Machine-learning estimates for known or invented materials (not calculations):

Calculations on the point defect Li_Sr in orthorhombic ordered Ba0.75Sr0.25O in Cmmm with ML-DFT-HSE06 (remark: further charges may be stable) yield a transition level above valence band (+1/0) of 0.26 eV.